Properties predicted by machine learning for materials that may not exist (not simulated directly)

ML-r2SCAN with HSE06's shift predicts that glassy Zn0.35Y0.27Al0.26Sr0.12O0.13N0.75 (remark: a learned potential made the glass; this method failed a lab check) has an estimated Tauc gap of 2.76 eV.

ML-r2SCAN+rVV10 gives P-6m2 WC(11-20) on Pnma LaYO3(100) (remark: this method failed a lab check) a work of separation of 2.38 J/m².

ML-HSE gives glassy Ga39Te32Sb29 (remark: a learned potential made the glass) an estimated gap without tail states of 1.51 eV.

ML-r2SCAN+rVV10 with HSE06 band edges gives Cmcm Ca3VN3(100) on Pnma SrGd2O4(001) (remark: 4f levels left out) a valence offset (film less substrate) of 2.90 eV.